Estimated by a model fitted to DFT

I4/mcm Ta2B(211) on Pm-3m LaPd3(100); ML-r2SCAN+rVV10; work of separation: 4.21 J/m²
PtAl (111) [P213]/Pt2Ge3 (100) [Pnma] junction; ML-r2SCAN+rVV10; work of separation: 3.21 J/m²